Machine-learning estimates for real and hypothetical materials (not first-principles results):

[ML-DFT-r2SCAN] amorphous SiO2/HfO2 with an oxide layer of 75% Ga and 25% V (remark: a learned potential made the glass; this method failed a lab check; the HfO2 is largely crystalline): threshold voltage shift = 0.076 V
[ML-DFT-HSE06] Ba2CeCdS5 (space group No. 36): predicted electronic band gap = 1.97 eV
[ML-RPBE] Ba4P2S(201) surface (space group No. 65): adsorption energy of OH calculated with the RPBE functional = -0.91 eV
[ML-r2SCAN+rVV10] a-SiB2.565N0.783 (2.835 g/cm3) (remark: a learned potential made the glass): energy of formation = -0.08 eV per atom